These calculated values have been blurred a little, so none is exact

wurtzite beryllium monoxide, B-B pair (B(Be)–B(Be))
functional: approximate hybrid DFT (HSE06)
remark: the host may rearrange around B_Be–B_Be(-4); B_Be–B_Be(-4) may not be converged
(2−/4−) CTL above the VBM: 7.97 eV

zinc-blende SiGe (F-43m), C on Si's site next to a vacancy of Si, an ordered alloy
functional: approximate hybrid DFT (HSE06)
remark: C_Si–v_Si(0) can rearrange into a lower defect; C_Si–v_Si can rearrange into a lower defect
(0/−) CTL above the VBM: 0.74 eV

2H-MoS2 (P63/mmc), Ti on Mo's site
functional: approximate hybrid DFT (HSE06)
(0/−) CTL above the VBM: 0.66 eV

gallium mononitride, Al-C pair (Al(Ga)–C(N))
functional: approximate hybrid DFT (HSE06)
(0/−) CTL above the VBM: 0.44 eV

m-zirconium(IV) oxide, Nb-Si pair (Nb(Zr)–Si(Zr))
functional: approximate hybrid DFT (HSE06)
remark: some electrons of Nb_Zr–Si_Zr(-2) may be the host's own
(2−/3−) CTL above the VBM: 5.56 eV

monoclinic indium gallium zinc oxide (P2/m, monoclinic), N-vacancy pair (N(O)–V(O)), alloy in an ordered configuration
functional: approximate hybrid DFT (HSE06)
remark: the host may rearrange around N_O–v_O(+4); N_O–v_O(+4) may not be converged
(4+/2+) CTL above the VBM: 1.06 eV

4H-carborundum, Be-Mg pair (Be(Si)–Mg(Si))
functional: approximate hybrid DFT (HSE06)
remark: at or just beyond a band edge in HSE06
(+/0) CTL above the VBM: 0.17 eV

2H-tungsten(IV) sulfide, Re-vacancy pair (Re(W)–V(W))
functional: approximate hybrid DFT (HSE06)
remark: Re_W–v_W(-3) may not be converged
(2−/3−) CTL above the VBM: 1.33 eV

bixbyite diindium trioxide (Ia-3, cubic), O-O pair (Oᵢ–Oᵢ)
functional: approximate hybrid DFT (HSE06)
(2+/+) CTL above the VBM: 0.5 eV

monoclinic hafnium(IV) oxide, Ti-Li pair (Ti(Hf)–Liᵢ)
functional: approximate hybrid DFT (HSE06)
(0/−) CTL above the VBM: 5.23 eV

rhombohedral lanthanum aluminium oxide (R-3c, rhombohedral), Sr-Sr pair (Sr(La)–Sr(La))
functional: approximate hybrid DFT (HSE06)
(0/2−) CTL above the VBM: 0.24 eV

low quartz (silicon(IV) oxide), S-O pair (S(O)–Oᵢ)
functional: approximate hybrid DFT (HSE06)
(+/0) CTL above the VBM: 1.9 eV

alpha-aluminum(III) oxide, Zn-Zn pair (Zn(Al)–Zn(Al))
functional: approximate hybrid DFT (HSE06)
(−/2−) CTL above the VBM: 1.19 eV

monoclinic gallium sesquioxide, Ca-vacancy pair (Ca(Ga)–V(O))
functional: approximate hybrid DFT (HSE06)
(+/−) CTL above the VBM: 3.46 eV

aluminium arsenide, Si-vacancy pair (Si(Al)–V(As))
functional: approximate hybrid DFT (HSE06)
remark: Si_Al–v_As(-2) can rearrange into a lower defect; Si_Al–v_As can rearrange into a lower defect; at or just beyond a band edge in HSE06
(−/2−) CTL above the VBM: 1.76 eV

Si2N2O (Cmc21), N vacancy
functional: approximate hybrid DFT (HSE06)
remark: v_N(0) can rearrange into a lower defect; v_N can rearrange into a lower defect
(+/0) CTL above the VBM: 2.74 eV

gallium monoarsenide, Se-vacancy pair (Se(As)–V(Ga))
functional: approximate hybrid DFT (HSE06)
(0/−) CTL above the VBM: 0.34 eV

aluminium nitride, Ga-vacancy pair (Ga(Al)–V(N))
functional: approximate hybrid DFT (HSE06)
(3+/2+) CTL above the VBM: 1 eV

cubic yttrium sesquioxide, F-Si pair (F(O)–Si(Y))
functional: approximate hybrid DFT (HSE06)
(3+/2+) CTL above the VBM: 0.6 eV

cubic carbon (Fd-3m, cubic), As-Sn pair (As(C)–Sn(C))
functional: approximate hybrid DFT (HSE06)
remark: As_C–Sn_C(0) may not be converged; As_C–Sn_C(-1) may not be converged; at or just beyond a band edge in HSE06
(0/−) CTL above the VBM: 5.57 eV

β-Si3N4 (P63/m), O on N's site next to interstitial H
functional: approximate hybrid DFT (HSE06)
remark: the host may rearrange around O_N–H_i(0)
(2+/0) CTL above the VBM: 0.93 eV

cubic scandium sesquioxide, N-H pair (N(O)–Hᵢ)
functional: approximate hybrid DFT (HSE06)
remark: N_O–H_i(+5) may not be converged
(5+/3+) CTL above the VBM: 0.9 eV

CaF2 (Fm-3m), vacancy of Ca next to interstitial F
functional: approximate hybrid DFT (HSE06)
remark: v_Ca–F_i(-3) may not be converged
(2−/3−) CTL above the VBM: 3.93 eV

tetragonal strontium titanium trioxide, vacancy-vacancy pair (V(Sr)–V(Sr))
functional: approximate hybrid DFT (HSE06)
remark: sensitive to the host's soft mode; the perfect host can distort, which the reference lacks; the host may rearrange around v_Sr–v_Sr(-1); v_Sr–v_Sr(-4) may not be converged
(−/4−) CTL above the VBM: 0.95 eV